Within ML-r2SCAN with HSE06's shift, melt-quenched amorphous As5SeS4 (remark: a learned potential made the glass; this method failed a lab check) is found to have a predicted Tauc band gap of 1.70 eV.
melt-quenched amorphous Si27.3La8.5B1.1O51.1N12 was studied in ML-r2SCAN with HSE06's shift (remark: a learned potential made the glass; this method failed a lab check), where its predicted Tauc band gap equals 5.42 eV.